Machine-learning estimates, not calculations

| Crystal | Space group | Case | Functional | Result |
|---|---|---|---|---|
| beta-Ga2O3 | - | In_Ga substitution next to an extra, interstitial Cr atom | ML-estimated HSE06 | equilibrium binding energy at the conduction band's bottom 0.11 eV |
| 3C-SiC | - | H_i interstitial beside La at a C site | ML-estimated HSE06 | binding energy (positive if they attract) (La_C(+2) + H_i(+1) → La_C–H_i(+3)) 0.54 eV |
| θ-Al2O3 | - | Ge on the Al sublattice directly beside Al at a site normally held by O | ML-predicted HSE06 | neutral binding energy 3.73 eV |
| monoclinic HfO2 | - | nearest-neighbour configuration of a single La atom replacing Hf and an interstitial Mn atom | ML-HSE06 | binding energy (positive if they attract) (La_Hf(-1) + Mn_i(+1) → La_Hf–Mn_i(0)) 0.58 eV |
| Hf0.5Zr0.5O2 in hafnia's polar orthorhombic form, with Hf and Zr in alternate (001) planes | - | complex of substitutional phosphorus on the zirconium sublattice and a Ta_Zr substitution | surrogate HSE06 | energy gain upon P_Zr(-3) + Ta_Zr(0) → P_Zr–Ta_Zr(-3) 0.38 eV |
| α-quartz SiO2 | - | nearest-neighbor pair of a N_O substitution and substitutional aluminum on the silicon sublattice | ML-HSE06 | defect-pair binding energy for Al_Si(-1) + N_O(0) → Al_Si–N_O(-1) -0.15 eV |
| monoclinic ZrO2 | - | Cu atom at an interstitial site beside a Ti_Zr substitution | surrogate HSE06 | stabilization energy of the pair in Ti_Zr(0) + Cu_i(+3) → Ti_Zr–Cu_i(+3) 0.53 eV |
| diamond cubic Si | Fd-3m | nearest-neighbor pair of an extra, interstitial Cl atom and a Pd atom occupying a Si site | ML-estimated HSE06 | pair binding energy at total charge -1 1.34 eV |